Here, Ce2Ni3Sn5 has an ML-estimated Debye temperature of 265 K.
Here, Gd8Si11 has an ML-estimated melting point T_m of 1700 K.
Here, NiGe3C8Se7N5 has an ML-estimated volume per atom of 22.3 Å³.
Here, K5Ga3F14 has an ML-estimated volume per atom of 14.66 Å³.
Here, V2Fe4O11 has an ML-estimated bandgap of 1.78 eV.
Here, As0.05P1.95PtS6 has an ML-estimated bandgap of 2.05 eV.
Here, B3Pb3BrO10 has an ML-estimated ε_0 of 15.6.
Here, Si2P2O7Cl2 has an ML-estimated m_e* of 0.87 m₀.
Here, CaS6 has an ML-estimated bulk modulus of 29 GPa.
Here, Ca2MgWS6 has an ML-estimated highest optical phonon frequency of 462 cm⁻¹.
Here, PbO0.05Te0.45Se0.35S0.15 has an ML-estimated bandgap of 0.33 eV.
Here, La1.51Bi0.49S3 has an ML-estimated bandgap of 1.77 eV.